Formula & Symmetry & Method & −ε′/ε″ (633 nm) \\
\hline
orthorhombic CaInGaIrAu & Cmc21, no. 36 & ML-r2SCAN & 0.44 \\
monoclinic Ca2Ni4GaMg3 & P2/m, no. 10 & ML-r2SCAN & 0.56 \\
rhombohedral MgNbZn4SbRh7 & R3m, no. 160 & ML-r2SCAN & 0.00 \\
tetragonal Ti2Rh5CuSi2 & P4/mbm, no. 127 & ML-r2SCAN & 0.00 \\
tetragonal TaV4W3 & P4/mmm, no. 123 & ML-r2SCAN & 0.02 \\
hexagonal SrAs2Ag & P6mm, no. 183 & ML-r2SCAN & 0.08 \\
monoclinic Ba9Zn16Rh6Au5 & C2, no. 5 & ML-r2SCAN & 0.20 \\
trigonal Ca2Pt2Ni & P3, no. 143 & ML-r2SCAN & 0.09 \\
orthorhombic Sr4CuGa3 & Pmm2, no. 25 & ML-r2SCAN & 0.26 \\
orthorhombic LaCo2As3 & Amm2, no. 38 & ML-r2SCAN+rVV10 & 0.02 \\
PdNiZn14 & P4/mmm & ML-r2SCAN & 0.73 \\
B3Ga & P63/mmc & ML-r2SCAN & 0.15 \\
monoclinic CaMg8Zn4Ag7Au5 & Cm, no. 8 & ML-r2SCAN & 1.78 \\
cubic CoRh3Zn4 & Im-3m, no. 229 & ML-r2SCAN & 0.18 \\
monoclinic Mg21Al28SbAs2Au15 & P2/c, no. 13 & ML-r2SCAN & 0.31 \\
tetragonal Sc2MnGa8 & P4/mmm, no. 123 & ML-r2SCAN & 0.11 \\